* Si20H20F4N8O10 (P-1): ML-r²SCAN+rVV10 shifted to the HSE06 gap birefringence at long wavelengths 0.083
* CsPdPaS3 (Cmcm, #63): ML-r²SCAN shifted to the HSE06 gap birefringence at long wavelengths 0.57
* RbTlIn2Br8 (R-3, #148): ML-r²SCAN+rVV10 shifted to the HSE06 gap birefringence at long wavelengths 0.0187
* Ga28As6P21N (R3, #146): ML-r²SCAN shifted to the HSE06 gap birefringence at long wavelengths 0.0092
* Tl2Cr2TcSe6 (C2/m, #12): ML-r²SCAN+rVV10 shifted to the HSE06 gap birefringence at long wavelengths 0.32
* Rb2CrCl3Mg (Cmmm, #65): ML-r²SCAN+U+rVV10 shifted to the HSE06 gap birefringence at long wavelengths 0.233
* CaV4O6 (P21/m): ML-r²SCAN+U shifted to the HSE06 gap birefringence at long wavelengths 1.12
* CuSi2O6 (P2_1/m, #11): ML-r²SCAN+U+rVV10 shifted to the HSE06 gap birefringence at long wavelengths 0.46
* Pb3BiAuS5 (R3m): ML-r²SCAN+rVV10 shifted to the HSE06 gap birefringence at long wavelengths 0.131
* C19H13Br5O2 (Cc, #9): ML-r²SCAN+rVV10 shifted to the HSE06 gap birefringence at long wavelengths 0.239
* Si10H20O2 (P2_1, #4): ML-r²SCAN+rVV10 shifted to the HSE06 gap birefringence at long wavelengths 0.046
* Ba3Ga2P2N2 (P4, #75): ML-r²SCAN shifted to the HSE06 gap birefringence at long wavelengths 0.187
* Si2H6S (P4_32_12, #96): ML-r²SCAN+rVV10 shifted to the HSE06 gap birefringence at long wavelengths 0.040
* PbZn6O2(SeO3)2Cl5 (C2/m, #12): ML-r²SCAN+rVV10 shifted to the HSE06 gap birefringence at long wavelengths 0.053
* LaCeH2O2 (P-6m2, #187): ML-r²SCAN shifted to the HSE06 gap birefringence at long wavelengths 0.042
* Na2RbSbO4 (I-4m2): ML-r²SCAN shifted to the HSE06 gap birefringence at long wavelengths 0.0178
* RbLiHgO2 (P3m1): ML-r²SCAN shifted to the HSE06 gap birefringence at long wavelengths 0.241
* C7H8ClCuNS (P-1, #2): ML-r²SCAN+rVV10 shifted to the HSE06 gap birefringence at long wavelengths 0.30
* Ni(SN4)2 (R3, #146): ML-r²SCAN+U shifted to the HSE06 gap birefringence at long wavelengths 0.35
* cobalt(III) chloride (P3, #143): ML-r²SCAN+U+rVV10 shifted to the HSE06 gap birefringence at long wavelengths 0.145
* Cs2NiIn5 (P1, #1): ML-r²SCAN+U+rVV10 shifted to the HSE06 gap birefringence at long wavelengths 0.66
* SrCeS2I (R3m, #160): ML-r²SCAN+U shifted to the HSE06 gap birefringence at long wavelengths 0.044
* Y2HfO4F2 (P-3m1, #164): ML-r²SCAN+rVV10 shifted to the HSE06 gap birefringence at long wavelengths 0.034
* AgPdF6 (Cc): ML-r²SCAN shifted to the HSE06 gap birefringence at long wavelengths 0.163